Estimated by a model fitted to DFT

formula	space group	system	functional	remark	result
wurtzite AlN	-	Mn_Al substitutional defect and Ga occupying one Al site on neighbouring sites	ML-HSE06	-	equilibrium binding energy at mid-gap -0.04 eV
hexagonal La2O3	-	Ti replacing a La atom next to interstitial Cl	ML-estimated HSE06	-	binding energy (positive if they attract) (Ti_La(+1) + Cl_i(-1) → Ti_La–Cl_i(0)) 0.97 eV
fluorite-type CoSi2	-	S_Co–V_Co complex	ML-r2SCAN	-	long-range migration barrier 2.67 eV
diamond	-	Mg atom occupying a C site paired with a Na interstitial	ML-HSE06	shallow levels aren't counted	location of ε(+1/0) above the valence band edge 1.48 eV
alpha-quartz SiO2	P3221	interstitial Li directly beside Be on the Si sublattice	ML-HSE06	shallow levels aren't counted	ε(+1/0) measured down from the conduction band edge 6.95 eV
θ-Al2O3	-	Si_O substitutional defect paired with Cd substituting for Al at nearest-neighbour distance	ML-HSE06	shallow levels aren't counted	-2/-3 level relative to the VBM 5.5 eV
silicon	-	interstitial Cl and the Pd_Si substitutional defect on neighbouring sites	ML-estimated HSE06	-	neutral binding energy 1.47 eV
cassiterite (SnO2)	-	single Sb atom replacing Sn directly beside a single N interstitial	surrogate HSE06	-	charge-conserving binding energy for Sb_Sn(+1) + N_i(0) → Sb_Sn–N_i(+1) 0.07 eV